# Properties predicted by machine learning for known or invented materials (not calculations)

| Crystal | Symmetry | Case | Functional | Remark | Result |
|---|---|---|---|---|---|
| Ac₃Nb₃Fe₃Co₃O₂₂ | P1 | - | ML-HSE06 | - | estimated band-gap energy 1.94 eV |
| Er₆C₃Co₂ | P3̄m1 | - | ML-r2SCAN | - | G 39.9 GPa |
| MgB₁₀N₁₀(011̄1) surface | P3m1 | from the bulk band edges | ML-HSE06 | - | IP 4.92 eV |
| Nd₂Mo₃S₁₂ | C2 | - | ML-r2SCAN | without LO-TO splitting | highest optical phonon frequency at Γ 502 cm^-1 |
| CrRh₂Al₈ | Immm | - | ML-r2SCAN | - | G 86 GPa |
| TiN(100) [Fm3̄m]/SrHfO₃(010) [Pnma] junction | - | - | ML-r2SCAN+rVV10 | this method failed a lab check | W_sep 2.62 J/m² |
| glassy Sn₀.₆₂Zn₀.₂₁In₀.₁₇Ox | - | - | ML-r2SCAN+rVV10 | a learned potential made the glass | density ρ 6.51 g/cc |
| Sm₄Cd₂Si₃Ni₁₁Ge₇ | P4/mbm | - | ML-r2SCAN | 4f levels left out | estimated band-gap energy 0.00 eV |
| Sr2AgO2Cl | R-3m | O vacancy | ML-r2SCAN with HSE06 band edges | further charges may be stable | E(+/0) - E_VBM 1.94 eV |
| monolayer SnS2 on Sb(01-12) | - | - | ML-r2SCAN+rVV10 with HSE06 band edges | this method failed a lab check | n-type Schottky barrier height 0.23 eV |
| amorphous Sm₀.₅Ga₀.₅O₀.₉₁N₀.₃₉ in contact with WS₂ monolayer | - | - | ML-r2SCAN with hybrid band edges | a learned potential made the glass; this method failed a lab check; 4f levels left out | conduction band offset (CBO, barrier for electrons) 1.78 eV |
| Ir₃NiSb₁₂ | R3̄ | - | ML-r2SCAN | - | ΔEf -0.29 eV per atom |